Estimates from a network trained on simulations for real and hypothetical materials

Compound	Symmetry	Functional	Remark	Result
triclinic La3Al3BiAsO12	P-1, no. 2	ML-HSE06 hybrid DFT	-	estimated Eg 4.10 eV
triclinic C15H16INORu	P-1, no. 2	ML-r2SCAN+rVV10	-	estimated Eg 2.51 eV
InGaAs (68.75% In)/AlAs heterojunction on a (001) GaSb substrate	-	ML-HSE06 + SOC	this method failed a lab check	valence-band offset (In0.6875Ga0.3125As minus AlAs) 0.28 eV
W(110)/BaO-ended BaZrO3(001) interface	-	ML-r2SCAN+rVV10	this method failed a lab check	work of separation 1.01 J/m2
LiBiTe2	P4/mmm	ML-r2SCAN meta-GGA	-	average linear thermal expansion coefficient at 300 K 27.9 ppm/K
hexagonal yttrium heptatantalate (YTa7O19)	P-6c2, no. 188	ML-r2SCANh	-	static k value 36.1
FePt(001) [P4/mmm] on top of PbZrO3(001) [Pbam]	-	ML-r2SCAN+rVV10 with HSE06 band edges	this method failed a lab check	n-type Schottky barrier 0.48 eV
trigonal RaCd2SiP4	P-3m1, no. 164	ML-HSEsol	-	ΔEf -0.37 eV per atom